Cr2O3 (Ia-3), F on O's site
functional: ML-HSE06
remark: further charges may be stable
(+1/0) level relative to the valence band maximum: 3.28 eV

LaPS (Pnma), substitutional fluorine on the sulfur site
functional: ML-r²SCAN with HSE06 band edges
remark: further charges may be stable
(+1/0) level relative to the valence band maximum: 0.74 eV

B₄S₄SeTe (Cm), substitutional silicon on the boron site
functional: ML-r²SCAN+rVV10 with HSE06 band edges
remark: further charges may be stable
(+1/0) level relative to the valence band maximum: 1.80 eV

O₆Si₂Ti (C2/c), substitutional vanadium on the titanium site
functional: ML-HSE06
remark: further charges may be stable
(+1/0) level relative to the valence band maximum: 1.94 eV

magnesium metagermanate (MgGeO₃) (C2/c), substitutional aluminum on the germanium site
functional: ML-DD-RSH-CAM
remark: further charges may be stable
(+1/0) level relative to the valence band maximum: 1.42 eV

LaAs2 (P21/c), Sn on As's site
functional: ML-r²SCAN+rVV10 with HSE06 band edges
remark: further charges may be stable
(+1/0) level relative to the valence band maximum: 0.03 eV

BrInS₄Sr₃ (I4/mcm), substitutional calcium on the strontium site
functional: ML-r²SCAN+rVV10 with HSE06 band edges
remark: further charges may be stable
(+1/0) level relative to the valence band maximum: 0.50 eV

Se₃Sn (P4̄2₁m), substitutional cesium on the selenium site
functional: ML-DD-RSH-CAM
remark: further charges may be stable
(+1/0) level relative to the valence band maximum: 0.77 eV